ML estimates for known or invented materials (not first-principles results)

Formula  Space group  Method  Vibrational free energy at 200 K [meV atom⁻¹]
Y2Zn3Si2  C2/m  ML-DFT-r2SCAN  11.1
Li2ZnO2  I4/m  ML-r2SCAN+U  63.4
Ti3AlC  Pm-3m  ML-DFT-r2SCAN  48.2
Ca2SnPtS4O16  C2/m, No. 12  ML-DFT-r2SCAN  76.8
ordered Rb0.5Na0.5AgCl2  I222, No. 23  ML-r2SCAN+rVV10  -16.4
Cs11NpTa3Rh6O24  P21  ML-DFT-r2SCAN  30.2
YVO4  P2_1/c, No. 14  ML-DFT-r2SCAN  61.0
Ca3Ga(BO3)3  R-3, No. 148  ML-DFT-r2SCAN  85.6
Cu3SbTe4  I-42m, No. 121  ML-DFT-r2SCAN  -13.6
Rb2W3O9(RuO3)  Amm2  ML-DFT-r2SCAN  51.1
Li6CuRh4O10  P-1, No. 2  ML-DFT-r2SCAN  59.5
BiAlS2  C2/c, No. 15  ML-DFT-r2SCAN  16.0
CsNaPtF6  P312  ML-DFT-r2SCAN  22.6
RbMoO(PO4)Br  P6_3/m, No. 176  ML-r2SCAN+U  53.8
AgY2CuS4  Cmcm, No. 63  ML-DFT-r2SCAN  8.7
CaAgCrSe3  P2_1/m, No. 11  ML-DFT-r2SCAN  -3.1